# Output of a DFT surrogate for materials that may not exist

C$_{48}$H$_{52}$ glass (1.738 g/cc)
functional: ML-r²SCAN+rVV10
remark: a learned potential made the glass
formation energy: 0.07 eV/atom

hexagonal La1 P3 Zn3 (P6$_{3}$/m)
functional: ML-r²SCAN, averaged at 300 K, over all directions
mean hole mass: 0.40 mₑ

interface of InAs with In$_{0.125}$Ga$_{0.875}$As$_{0.6875}$Sb$_{0.3125}$ on InP(001)
functional: ML-HSE06 with spin–orbit coupling
remark: this method failed a lab check
electron barrier from the first layer into the second: 0.43 eV

GeO$_{2}$-TeO$_{2}$-ZrO$_{2}$-Al$_{2}$O$_{3}$ glass (molar ratio 44.3:38.1:14.4:3.1)
functional: ML-DFT (r2SCAN)
remark: a learned potential made the glass
static dielectric constant: 12.3

cubic Al1 Cu1 Fe1 Ti1 (F$\bar{4}$3m)
functional: ML-r²SCAN, quasi-harmonic to first order
mean linear thermal expansion at 300 K by r2SCAN: 10.5 10⁻⁶/K

tetragonal Al2 S1 Si1 (I$\bar{4}$2d)
functional: ML-QSGW
estimated band gap: 2.35 eV

triclinic Br1 H9 N2 O6 P2 S6 (P$\bar{1}$)
functional: ML-r²SCAN+rVV10
electron effective mass: 5.0 electron masses

(001) tetragonal Fe2 La1 Si2 surface (I4/mmm)
functional: ML-DFT (r2SCAN)
work function: 1.92 eV